ML estimates for materials that may not exist (not calculations).

compound & space group & theory & linear pressure coefficient of Eg [meV/GPa] \\
\hline
Nb₂CuF₁₂ & P-1 & ML-r2SCAN+rVV10 & -36 \\